Estimates for ideal, clean interfaces

formula & theory & remark & result \\
\hline
ε-GaSe(0001) covered by α-W(111) & surrogate r²SCAN+rVV10 & this method failed a lab check: work of separation & ideal work of separation (W$_{sep}$) 1.39 J/m² \\
ZnAl$_2$Se$_4$(001) covered by NdPt$_2$(100) & surrogate r²SCAN+rVV10 & this method failed a lab check: work of separation & ideal work of separation (W$_{sep}$) 2.01 J/m² \\
Bi$_2$Te$_3$(0001) covered by VTc(100) & surrogate r²SCAN+rVV10 & this method failed a lab check: work of separation & ideal work of separation (W$_{sep}$) 2.29 J/m² \\
MgF$_2$(110) covered by SrGa$_4$(112) & surrogate r²SCAN+rVV10 & this method failed a lab check: work of separation & ideal work of separation (W$_{sep}$) 0.74 J/m² \\
Ti$_3$Al(0001) covered by Ni$_2$Ge(001) & surrogate r²SCAN+rVV10 & - & ideal work of separation (W$_{sep}$) 4.58 J/m² \\
I4/mcm CuAl2(211) on P4/mmm NbRu(111) & surrogate r²SCAN+rVV10 & - & ideal work of separation (W$_{sep}$) 4.33 J/m² \\
P-3m1 Ni2In3(0001) on P63mc Ru7B3(0001) & surrogate r²SCAN+rVV10 & - & ideal work of separation (W$_{sep}$) 3.36 J/m² \\
I41/amd NbBO4(100) on F-43m GaN(111)A & surrogate r²SCAN+rVV10 & - & ideal work of separation (W$_{sep}$) 2.25 J/m² \\
YPt$_3$(100) covered by Cr$_3$C$_2$(101) & surrogate r²SCAN+rVV10 & - & ideal work of separation (W$_{sep}$) 4.28 J/m² \\
MgF$_2$(100) covered by CrB(010) & surrogate r²SCAN+rVV10 & this method failed a lab check: work of separation & ideal work of separation (W$_{sep}$) 0.66 J/m² \\
Fm-3m Pd(110) on R-3m SrUO4(01-12) & surrogate r²SCAN+rVV10 & this method failed a lab check: work of separation & ideal work of separation (W$_{sep}$) 1.27 J/m² \\
Pnma SrCaSi(100) on R-3m RbLaSe2(10-14) & surrogate r²SCAN+rVV10 & - & ideal work of separation (W$_{sep}$) 0.79 J/m² \\
ScNbO$_4$(010) covered by NdAlO$_3$(0001) & surrogate r²SCAN+rVV10 & - & ideal work of separation (W$_{sep}$) 1.81 J/m² \\
P63/mmc Ta2AlC(0001) on P42/mnm IrO2(101) & surrogate r²SCAN+rVV10 & - & ideal work of separation (W$_{sep}$) 5.83 J/m² \\
ScTaO$_4$(11$\bar{1}$) covered by Mo$_3$Ga(100) & surrogate r²SCAN+rVV10 & this method failed a lab check: work of separation & ideal work of separation (W$_{sep}$) 1.55 J/m² \\
film of Sb(0001) on ZrC(001) (rock salt structure) & surrogate r²SCAN+rVV10 & this method has passed no lab check, and failed one on pairs that react & separation work 0.77 J/m² \\
cubic CuI(110) covered by TbVO$_4$(110) & surrogate r²SCAN+rVV10 & - & ideal work of separation (W$_{sep}$) 0.37 J/m² \\
Mo$_3$B$_2$(100) covered by Pt(111) & surrogate r²SCAN+rVV10 & - & ideal work of separation (W$_{sep}$) 4.96 J/m² \\
P-62m Pt2Ge(10-10) on Fm-3m Pd(111) & surrogate r²SCAN+rVV10 & - & ideal work of separation (W$_{sep}$) 3.47 J/m² \\
film of Re(0001) on V$_2$O$_5$(001) (shcherbinaite structure) & surrogate r²SCAN+rVV10 & this method failed a lab check: a work of adhesion's change between two substrates & separation work 1.5 J/m² \\
YPd$_3$(100) covered by LaGa$_2$(10$\bar{1}$2) & surrogate r²SCAN+rVV10 & - & ideal work of separation (W$_{sep}$) 2.99 J/m² \\
Li$_2$S(111) covered by cubic C(111) & surrogate r²SCAN+rVV10 & - & ideal work of separation (W$_{sep}$) 0.94 J/m² \\
Zn$_2$V$_2$O$_7$(110) covered by PtIn$_2$(111) & surrogate r²SCAN+rVV10 & this method failed a lab check: work of separation & ideal work of separation (W$_{sep}$) 0.75 J/m² \\
Pm-3m CoGa(111) on P63/mmc Ta2GaC(0001) & surrogate r²SCAN+rVV10 & - & ideal work of separation (W$_{sep}$) 5.13 J/m² \\